compound & space group & functional & plasma frequency [eV] \\
\hline
Zr6Ru5Pt & No. 71 & ML-r2SCAN meta-GGA & 4.25 \\
Os2BeSi2 & No. 139 & ML-r2SCAN meta-GGA & 4.24 \\
Sr2Sc5TiSe9S3 & No. 8 & ML-r²SCAN+rVV10 & 1.47 \\
SiAu3Ge2 & P3m1 & ML-r2SCAN meta-GGA & 5.76 \\
Ta8Ti14BiPt7W4 & No. 65 & ML-r2SCAN meta-GGA & 2.71 \\
Ni2Pt6Au & No. 12 & ML-r2SCAN meta-GGA & 4.50 \\
Al10Si6S & No. 162 & ML-r2SCAN meta-GGA & 4.16 \\
SbTe2 & No. 130 & ML-r²SCAN+rVV10 & 5.22 \\
Ba2CaAl4FeAg8 & No. 160 & ML-r2SCAN meta-GGA & 3.55 \\
Hf3Pd & No. 63 & ML-r2SCAN meta-GGA & 2.58 \\
MgIr6Zn5 & P42nm & ML-r2SCAN meta-GGA & 6.67 \\
HfLiAg & F-43m & ML-r2SCAN meta-GGA & 3.38 \\